Surrogate-model predictions

We ran ML-predicted HSE06 on Ga on C's site next to P on Si's site in 4H-SiC (remark: shallow levels aren't counted) and found that its E_C − ε(+1/0) is 2.42 eV.